All results below come from a machine-learned surrogate that estimates what the named method would give; none is a calculation or measurement. Some random noise has been added.

Based on ML-estimated HSE06, the binding energy (positive if they attract) (between neutral defects) for Nb_Al–Co_Al in zinc-blende AlAs (F-43m, #216) is estimated at 1.3 eV.
If you need the trap binding energy (last interstitial only, all species neutral, positive if trapped) for the complex formed when interstitial Ru joins a cluster of one Si substituted next to a vacancy in diamond-cubic germanium, ML-estimated HSE06 gives 4.3 eV.
For a pair made of a Nb atom occupying a Si lattice site and a Se atom occupying a Ge lattice site (Nb<sub>Si</sub>–Se<sub>Ge</sub>) in zinc-blende SiGe (atomically ordered alloy), the association energy (> 0 is attractive) for neutral pair from neutral constituents expected from ML-estimated HSE06 is 1.79 eV.
The ML-estimated r2SCAN data give the segregation energy (dopant energy at the best interface site minus that inside the semiconductor) for an interface between ScNiSi and Si(111) containing substitutional Be on the Si site (remark: an idealized interface) as about -1.1 eV.
This section concerns the a-CaO/Si(001) heterointerface hosting an extra Hf atom between lattice sites (remark: an idealized interface; a learned potential made the glass), whose dopant segregation energy in ML-estimated r2SCAN is about -4.5 eV.
When Ba at the Sr position adjacent to Ag at the Sr position in tetragonal SrTiO3 (I4/mcm, #140) is treated with ML-estimated HSE06, the binding energy (positive if they attract) (between neutral defects) is 0.3 eV.
ML-estimated r2SCAN bulk-to-interface segregation energy for interstitial Pd placed at the IrGa-on-Si(111) interface (remark: an idealized interface): -1.1 eV.
